Predictions of a model fitted to DFT for real and hypothetical materials.

Within ML-r²SCAN, the HfCs2Te3O12(01-12) surface (R-3m, rhombohedral) is found to have a valence band maximum below the vacuum level of 5.78 eV.
Within ML-r2SCAN+rVV10, a L12 NbIr3(100)/stannite Cu2CdSnTe4(001) junction (remark: this method failed a lab check) is found to have a work of separation per unit area of 2.60 J m⁻².
Be on In's site in BeInPSe (R3m) was studied in ML-r2SCAN+rVV10 with HSE06 band edges (remark: further charges may be stable), where its acceptor level (0/-) above Ev equals 0.09 eV.
TiGaS2 (I4/mcm, tetragonal) was studied in ML-HSE06, where its predicted electronic band gap equals 0.00 eV.
Within ML-r²SCAN, SrSbO2N (Pmn21) is found to have a bulk modulus of 118 GPa.
Within ML-r2SCAN+rVV10, BeMn4Te5 (I-4, tetragonal) is found to have a Tr(κL)/3 of the isotopically pure material at 300 K (BTE, r2SCAN functional) of 8.2 W/mK.
VSm2BaGe2O10 (Cmmm, orthorhombic) was studied in ML-r2SCAN+U and HSE06, where its static εr equals 21.8.
Within ML-r²SCAN, HfGa2 on a Ge(110) substrate is found to have an interface energy E_int of 0.88 J m⁻².
Within ML-HSE06, the (10-1) surface of PtSiP (P21) (from the bulk band edges) is found to have a valence band maximum below the vacuum level of 5.43 eV.
Within ML-r2SCAN+U+rVV10, MnPbCl4 (I41/amd, tetragonal) is found to have a mh of 2.52 m_0.
the Tl3ThNa2I7Br3Cl2(1-10) surface (P-1, triclinic) was studied in ML-r2SCAN+rVV10, where its surface energy σ equals 0.17 J m⁻².
Ga2RuPd6Mn3La6 (C2/m, monoclinic) was studied in ML-r²SCAN, where its bulk modulus equals 79 GPa.
CuMn3 (I4/mmm, tetragonal) was studied in ML-r²SCAN, where its free-carrier plasma frequency equals 3.88 eV.
Within ML-r²SCAN, a neutral O vacancy in Sr3Tc2Pd3O15 (I-4m2) (O-rich) is found to have an energy of formation of 0.70 eV.
Within ML-HSE06, GaAlAs6S10Cl8 (P21/m, monoclinic) is found to have a predicted electronic band gap of 3.18 eV.
AuSc2YN (P4/mmm, tetragonal) was studied in ML-r²SCAN, where its free-carrier plasma frequency equals 3.03 eV.